## K2TlUSe4 [#10]
ML-r²SCAN+rVV10 results
spin-orbit-corrected formation energy per atom: -1.27 eV per atom

## Sc6Co5Ni3Ge13 [#99]
ML-DFT-r2SCAN results
spin-orbit-corrected formation energy per atom: -0.53 eV per atom

## Ta2SnSb3Te7O7 [#123]
ML-r²SCAN+rVV10 results
spin-orbit-corrected formation energy per atom: -1.22 eV per atom

## Ba12Au6Sn [#204]
ML-DFT-r2SCAN results
spin-orbit-corrected formation energy per atom: -0.60 eV per atom